Surrogate-model predictions

Task: estimate the ML-predicted r²SCAN+rVV10 result for Ti-ended Ti$_2$SC(0001) (211 MAX type) covered by Cu(001) (remark: this method has passed no lab check, and failed one on pairs that react).
Answer: work of separation (WoS) 3.94 J/m²